Surrogate-model predictions

{"formula": "ScNiSb(100) covered by KHgF3(100)", "xc": "estimated r2SCAN+rVV10", "work of separation [J/m²]": 3.01}
{"formula": "Sn(101) covered by Pd2Si(0001)", "xc": "estimated r2SCAN+rVV10", "work of separation [J/m²]": 2.17}
{"formula": "ZnAl2O4(111) covered by SrTl(111)", "xc": "estimated r2SCAN+rVV10", "remark": "this method failed a lab check: work of separation", "work of separation [J/m²]": 2.69}
{"formula": "BaBiO3(10-1) covered by BeS(110)", "xc": "estimated r2SCAN+rVV10", "work of separation [J/m²]": 1.6}
{"formula": "Cmcm TiSi2(010) on Pm-3m Sc3InN(110)", "xc": "estimated r2SCAN+rVV10", "work of separation [J/m²]": 2.58}
{"formula": "Ta(110) bonded to W2C(101)", "xc": "estimated r2SCAN+rVV10", "remark": "this method has passed no lab check, and failed one on pairs that react", "work of separation [J/m²]": 5.06}
{"formula": "I4/mcm Ta2B(001) on Im-3 IrP3(100)", "xc": "estimated r2SCAN+rVV10", "remark": "this method failed a lab check: work of separation", "work of separation [J/m²]": 4.33}
{"formula": "monoclinic HfO2(111) covered by Ir(111)", "xc": "estimated r2SCAN+rVV10", "remark": "this method failed a lab check: work of separation", "work of separation [J/m²]": 1.44}
{"formula": "KMgH3(100) covered by Rh2P(100)", "xc": "estimated r2SCAN+rVV10", "remark": "this method failed a lab check: work of separation", "work of separation [J/m²]": 1.13}
{"formula": "FeSi(100) covered by HfN(100)", "xc": "estimated r2SCAN+rVV10", "remark": "this method failed a lab check: work of separation", "work of separation [J/m²]": 4.04}
{"formula": "YPt2(110) covered by Ni3Ge(100)", "xc": "estimated r2SCAN+rVV10", "work of separation [J/m²]": 3.66}
{"formula": "ScB12(100) covered by ScSe(100)", "xc": "estimated r2SCAN+rVV10", "work of separation [J/m²]": 2.28}
{"formula": "MoP(0001) covered by TaAs2(20-1)", "xc": "estimated r2SCAN+rVV10", "work of separation [J/m²]": 4.17}
{"formula": "I4/mmm Pa(110) on P63/mmc Ru(0001)", "xc": "estimated r2SCAN+rVV10", "work of separation [J/m²]": 5.29}
{"formula": "V5Si3(110) covered by monoclinic MoO2(010)", "xc": "estimated r2SCAN+rVV10", "work of separation [J/m²]": 3.66}
{"formula": "BaMoO3(111) covered by TiTc(100)", "xc": "estimated r2SCAN+rVV10", "work of separation [J/m²]": 3.61}